| formula | symmetry | method | valence spin splitting [meV] |
|---|---|---|---|
| Bi<sub>2</sub>MoO<sub>5</sub>Cl<sub>2</sub> | C2/m, monoclinic | ML-r2SCAN + SOC | 0.00 |